Surrogate-model predictions

We ran ML-estimated HSE06 on P on Y's site next to Zn on Y's site in cubic Y2O3 [Ia-3] and found that its charge-conserving binding energy for P_Y(+2) + Zn_Y(-1) → P_Y–Zn_Y(+1) is 1.15 eV.

We ran ML-predicted r2SCAN on diffusing Mn interstitials with charge +3 in AlN (wurtzite) and found that its migration barrier is 2.15 eV.

We ran ML-HSE06 on a carbon atom occupying an oxygen site next to zinc replacing a hafnium atom in HfZrO4 [Pc] (an ordered alloy) and found that its binding energy (positive if they attract) (Fermi level at the host's own trapped hole's level) is 2.17 eV.

We ran estimated HSE06 on Nb on W's site next to Ti on W's site in bulk 2H-WSe2 and found that its binding energy of the 0 complex is 0.06 eV.

When the Li_i-Na_i pair in silicon is calculated with estimated HSE06, the binding energy (positive if they attract) (Li_i(+1) + Na_i(+1) + 2 e⁻ → Li_i–Na_i(0)) is 0 eV.

When substitutional In on the C site directly beside Se substituting for Si in 3C-SiC is calculated with ML-predicted HSE06 (remark: shallow levels aren't counted), the thermodynamic +2/+1 level above the valence band is 0.48 eV.

When interstitial Mn diffusion in C [Fd-3m] (diamond-cubic, charge +3) is calculated with ML-r2SCAN, the long-range migration barrier is 2.41 eV.

We ran ML-HSE06 on a single Fe atom replacing B as a nearest neighbour of C substituting for B in h-BN [P63/mmc] (remark: shallow levels aren't counted) and found that its location of ε(+1/0) above the valence band edge is 2.06 eV.

We ran ML-predicted HSE06 on the H_i defect and an extra Be atom between lattice sites on neighbouring sites in HfO2 [Pca21] (remark: shallow levels aren't counted) and found that its -1/-3 level below the conduction band minimum is 0.55 eV.

We ran ML-estimated HSE06 on a nearest-neighbor pair of interstitial H and interstitial Fe in zinc-blende GaAs [F-43m] (remark: shallow levels aren't counted) and found that its energy of the +2/+1 transition below the conduction band bottom is 1.19 eV.

We ran surrogate HSE06 on the Cr_i-Li_i complex in α-quartz SiO2 (remark: shallow levels aren't counted) and found that its position of the 0/-1 level above the VBM is 7.11 eV.

We ran surrogate HSE06 on a single F interstitial and the O vacancy on neighbouring sites in monoclinic ZrO2 [P21/c] and found that its pair binding energy at total charge +1 is 1.62 eV.